Estimated by a model fitted to DFT

Task: estimate the estimated HSE06 result for In occupying one Sc site in the first coordination shell of one C atom in place of a host O atom in cubic Sc2O3 (remark: shallow levels aren't counted).
Answer: transition level for -1/-2 relative to the VBM 3.45 eV

Task: estimate the estimated HSE06 result for a nearest-neighbor pair of a Mo atom occupying a Ga site and Mg on the Ga site in monoclinic Ga2O3 (remark: shallow levels aren't counted).
Answer: +1/0 charge-state transition energy above the VBM 2.45 eV

Q: What does ML-estimated HSE06 give for Mg on Ge's site next to interstitial N in rutile GeO2?
A: The binding energy, neutral complex from neutral partners is 3.49 eV.

Task: estimate the ML-estimated HSE06 result for the nearest-neighbour pair of one Fe atom in an interstitial position and F at an interstitial site in silicon (remark: shallow levels aren't counted).
Answer: +1/0 transition level relative to the CBM (downward) 0.81 eV

Task: estimate the ML-predicted HSE06 result for an extra Mn atom between lattice sites with the Mg-on-Zn substitution as its nearest neighbour in wurtzite ZnO.
Answer: binding energy (positive if they attract) (Fermi level at the valence band's top) -0.09 eV

Task: estimate the surrogate HSE06 result for calcium in place of one aluminum atom next to chlorine substituting for oxygen in theta-Al2O3 (remark: shallow levels aren't counted).
Answer: +2/+1 level relative to the VBM 0.21 eV

Task: estimate the ML-HSE06 result for In on C's site next to interstitial Cl in 3C-SiC (F-43m).
Answer: complex binding energy, In_C(+1) + Cl_i(+1) → In_C–Cl_i(+2) 0.5 eV

Task: estimate the ML-estimated r2SCAN result for interstitial Zr atoms [+2] in GaN (wurtzite).
Answer: migration barrier 1.75 eV

Q: What does ML-HSE06 give for C on Si's site next to Sb on Si's site in α-quartz SiO2 (P3221)?
A: The binding energy (Fermi level at the valence band's top) is -0.22 eV.

Q: What does ML-estimated HSE06 give for the Ge_W-S_Se complex in 2H-WSe2 (P63/mmc)?
A: The fixed-charge binding energy (q = -1) is 0.04 eV.

Task: estimate the ML-HSE06 result for a Fe_i interstitial beside Ca at a Zr site in monoclinic ZrO2 (remark: shallow levels aren't counted).
Answer: energy of the -1/-2 transition above the valence band top 4.2 eV

Q: What does ML-estimated HSE06 give for Ag on the Si sublattice adjacent to one Mn atom in an interstitial position in zinc-blende SiGe (an ordered alloy) (remark: shallow levels aren't counted)?
A: The location of ε(+1/0) above the valence band edge is 0.17 eV.